Rough figures, taken from calculations and perturbed at random

## hafnon, HfSiO4, substitutional Ti on the Hf site directly beside the O monovacancy
approximate HSE06 results
transition level above valence band (0/-1): 3.74 eV

## beta-Ga2O3 (C2/m), nearest-neighbor pair of S substituting for O and Al replacing a Ga atom
approximate HSE06 results
remark: Al_Ga–S_O(+6) can rearrange into a lower defect; Al_Ga–S_O(+6) may not be converged; the host may rearrange around Al_Ga–S_O(+4); the host may rearrange around Al_Ga–S_O(+6)
thermodynamic +6/+4 level above the valence band: 0.07 eV

## A-La2O3, nearest-neighbor pair of a vacant oxygen site and hafnium at a lanthanum site
approximate HSE06 results
ε(-2/-3) − E_V: 5 eV

## monoclinic HfO2, Ca on Hf's site next to Lu on Hf's site
approximate HSE06 results
remark: the host may rearrange around Ca_Hf–Lu_Hf(+2); the host may rearrange around Ca_Hf–Lu_Hf(+1)
thermodynamic +2/+1 level above the valence band: 0.27 eV

## HfZrO4 (Pc), Y substituting for Zr and substitutional C on the O site side by side, an ordered alloy
approximate HSE06 results
remark: the host may rearrange around C_O–Y_Zr(+3)
transition level for +3/+2 relative to the VBM: 2.85 eV

## rhombohedral perovskite LaAlO3, Ca in place of one La atom paired with an Al vacancy
approximate HSE06 results
remark: the host may rearrange around Ca_La–v_Al(0)
0/-4 thermodynamic level (from VBM): 1.11 eV

## bulk hexagonal BN, Al_B-N_B complex
approximate HSE06 results
transition level above valence band (+2/+1): 0.27 eV

## bixbyite Y2O3, F substituting for O with the H interstitial as its nearest neighbour
approximate HSE06 results
0/-1 level, VBM-referenced: 4.98 eV